# A fitted model's guesses for possibly hypothetical materials (not first-principles results)

ML-r2SCAN run on Cd4SeS3 [Pmn2_1, #31], temperature: 300 finished: mean lattice thermal conductivity with one isotope of each element at 300 K by the Boltzmann equation in r2SCAN = 7 W/(m K)
ML-r²SCAN+U run on nichromite (NiCr2O4), T = 300 K finished: isotopically pure lattice thermal conductivity = 37 W/(m K)
ML-r2SCAN run on Mg3CdTe4 [P-43m, #215] finished: mean lattice thermal conductivity with one isotope of each element at 300 K by the Boltzmann equation in r2SCAN = 7 W/(m K)
ML-r2SCAN run on Mg5Mn3Th8O24 [Pmc21], temperature: 300 finished: mean lattice thermal conductivity with one isotope of each element at 300 K by the Boltzmann equation in r2SCAN = 2.8 W/(m K)
ML-r2SCAN run on LiLaZnAsP [P3m1, #156] finished: mean lattice thermal conductivity with one isotope of each element at 300 K by the Boltzmann equation in r2SCAN = 4 W/(m K)
ML-r²SCAN+rVV10 run on Ba2CdTe3 [Pnma, #62], temperature: 300 finished: mean lattice thermal conductivity with one isotope of each element at 300 K by the Boltzmann equation in r2SCAN = 1.0 W/(m K)
ML-r2SCAN run on Mg3CdSe4 [P-43m, #215], temperature: 300 finished: mean lattice thermal conductivity with one isotope of each element at 300 K by the Boltzmann equation in r2SCAN = 10 W/(m K)
ML-r²SCAN+rVV10 run on K2BaPr2Ga2Te12 [P4/nbm, #125], T = 300 K finished: isotopically pure lattice thermal conductivity = 0.8 W/(m K)
ML-r2SCAN run on Ba4TbGdAu2O12 [P-31c, #163], T = 300 K finished: isotopically pure lattice thermal conductivity = 1.7 W/(m K)
ML-r²SCAN+rVV10 run on SnGe8S12 [P312, #149], temperature: 300 finished: mean lattice thermal conductivity with one isotope of each element at 300 K by the Boltzmann equation in r2SCAN = 1.4 W/(m K)
ML-r2SCAN run on TlF3 [Pnma, #62], T = 300 K finished: isotopically pure lattice thermal conductivity = 2.5 W/(m K)
ML-r²SCAN+rVV10 run on Sr2BeSbP [P2_1/m, #11], T = 300 K finished: isotopically pure lattice thermal conductivity = 4 W/(m K)
ML-r2SCAN run on YVO4 [P-1, #2] finished: mean lattice thermal conductivity with one isotope of each element at 300 K by the Boltzmann equation in r2SCAN = 4 W/(m K)
ML-r²SCAN+U run on RbCoF3 [Pm-3m, #221], T = 300 K finished: isotopically pure lattice thermal conductivity = 4 W/(m K)
ML-r²SCAN+U run on CaSr2VF8 [Cmmm], at 300 K finished: isotopically pure lattice thermal conductivity = 4 W/(m K)
ML-r2SCAN run on YAg2Zn2GaTe2O12 [I4_1/acd, #142], temperature: 300 finished: mean lattice thermal conductivity with one isotope of each element at 300 K by the Boltzmann equation in r2SCAN = 2.0 W/(m K)
ML-r2SCAN run on Tm3Cu3Sb4 [I-43d, #220], T = 300 K finished: isotopically pure lattice thermal conductivity = 2.0 W/(m K)
ML-r2SCAN run on BaMn2O3 [Cmcm, #63], T = 300 K finished: isotopically pure lattice thermal conductivity = 3.2 W/(m K)
ML-r²SCAN+rVV10 run on TlCeTe2 [R-3m, #166], T = 300 K finished: isotopically pure lattice thermal conductivity = 1.3 W/(m K)
ML-r2SCAN run on Li2NpO4 [Pnma, #62] finished: mean lattice thermal conductivity with one isotope of each element at 300 K by the Boltzmann equation in r2SCAN = 4 W/(m K)
ML-r2SCAN run on Mg6CdHf(BO3)6 [R-3], temperature: 300 finished: mean lattice thermal conductivity with one isotope of each element at 300 K by the Boltzmann equation in r2SCAN = 4 W/(m K)
ML-r²SCAN+rVV10 run on Zr2NbS6I4Br2 [P-1], at 300 K finished: isotopically pure lattice thermal conductivity = 1.3 W/(m K)
ML-r²SCAN+rVV10 run on Mg2Ga4Ge3As10 [P2_1, #4], T = 300 K finished: isotopically pure lattice thermal conductivity = 11 W/(m K)
ML-r2SCAN run on Rb6Re2S5O5 [P212121] finished: mean lattice thermal conductivity with one isotope of each element at 300 K by the Boltzmann equation in r2SCAN = 0.4 W/(m K)
ML-r²SCAN+rVV10 run on GaScO3 [R-3], at 300 K finished: isotopically pure lattice thermal conductivity = 10 W/(m K)
ML-r2SCAN run on Mn2BeCd3O6 [R-3m, #166], T = 300 K finished: isotopically pure lattice thermal conductivity = 5 W/(m K)
ML-r²SCAN+rVV10 run on KYMg4Se2S4 [P2/c] finished: mean lattice thermal conductivity with one isotope of each element at 300 K by the Boltzmann equation in r2SCAN = 4 W/(m K)
ML-r²SCAN+U run on GeCrO(BO3) [Pnma], at 300 K finished: isotopically pure lattice thermal conductivity = 11 W/(m K)
ML-r2SCAN run on HoScS3 [Pnma, #62] finished: mean lattice thermal conductivity with one isotope of each element at 300 K by the Boltzmann equation in r2SCAN = 1.9 W/(m K)
ML-r2SCAN run on Cd3In2Te6 [R3, #146] finished: mean lattice thermal conductivity with one isotope of each element at 300 K by the Boltzmann equation in r2SCAN = 1.8 W/(m K)
ML-r2SCAN run on tP4-B2CO, T = 300 K finished: isotopically pure lattice thermal conductivity = 217 W/(m K)
ML-r²SCAN+rVV10 run on LaNd3S6 [P2_1/m, #11], T = 300 K finished: isotopically pure lattice thermal conductivity = 3 W/(m K)